Learned estimates of DFT results for materials that may not exist (not calculations):

amorphous Mo73Al19Se8 oxide
functional: ML-r²SCAN
remark: a learned potential made the glass
zero-frequency dielectric constant: 9.9

SrCa5Y2Bi2Se12 (No. 4)
functional: ML-r²SCAN+rVV10
shear modulus G: 30.9 GPa

CuTi4N2S (No. 187)
functional: ML-r²SCAN
formation enthalpy: -1.39 eV atom⁻¹

columbium, dilute Ir solute
functional: ML-r²SCAN
solution energy relative to the elemental solute: -1.84 eV